Neural-network predictions for materials that may not exist (not calculations):

Formula & Symmetry & System & Functional & Remark & Result \\
\hline
cubic diamond (C) & - & Co substitutional & ML-r²SCAN & further charges may be stable & (1+/0) defect level above the top of the valence band 1.14 eV \\
amorphous As35Sb16Te49 & - & - & an ML model of a learned potential & - & ρ_mass 5.61 g/cm^3 \\
EuBr2 & Pnma & - & ML-r²SCAN+rVV10 & without LO-TO splitting & highest Γ-point phonon frequency 153 cm-1 \\
La3Au on amorphous ZrO2 & - & - & ML-r²SCAN & a learned potential made the glass & W_sep (unrelaxed) 3.77 J/m2 \\
Rh5AlIn2 & I4/mcm & (001) facet & ML-RPBE & - & O adsorption energy (RPBE) 0.79 eV \\
SnGa4Se5 & P-3m1 & - & ML-HSE06+D3 & - & static εr 11.8 \\
C16H17AlBrNS & P-1 & - & ML-HSE06 & - & high-frequency dielectric constant 2.98 \\
RuSe2 & Pa-3 & (100) surface & ML-r²SCAN & - & ionisation energy 5.14 eV \\